Properties predicted by machine learning (not calculations)

- stack of two Ta2Ni3P5 monolayers: ML-r2SCAN+rVV10 (remark: this method failed a lab check) work of separation 0.431 J/m²
- stack of two InSiTe3 monolayers: ML-r2SCAN+rVV10 (remark: this method failed a lab check) work of separation 0.260 J/m²
- stack of two Pd2TlTe3 monolayers: ML-r2SCAN+rVV10 (remark: this method failed a lab check) work of separation 0.592 J/m²
- bilayer NiPS3: ML-r2SCAN+rVV10 (remark: this method failed a lab check) work of separation 0.276 J/m²
- stack of two CaBr2(H2O)2 monolayers: ML-r2SCAN+rVV10 (remark: this method failed a lab check) work of separation 0.367 J/m²
- bilayer Ni2SbSe2: ML-r2SCAN+rVV10 (remark: this method failed a lab check) work of separation 0.492 J/m²
- stack of two PbGa2S4 monolayers: ML-r2SCAN+rVV10 (remark: this method failed a lab check) work of separation 0.360 J/m²
- stack of two CrCuP2S6 monolayers: ML-r2SCAN+rVV10 (remark: this method failed a lab check) work of separation 0.268 J/m²
- stack of two TaFeTe4 monolayers: ML-r2SCAN+rVV10 (remark: this method failed a lab check) work of separation 0.360 J/m²
- stack of two HgCdAsBr monolayers: ML-r2SCAN+rVV10 (remark: this method failed a lab check) work of separation 0.356 J/m²
- bilayer NaCl(H2O)2: ML-r2SCAN+rVV10 (remark: this method failed a lab check) work of separation 0.443 J/m²
- bilayer MgInGaS4: ML-r2SCAN+rVV10 (remark: this method failed a lab check) work of separation 0.294 J/m²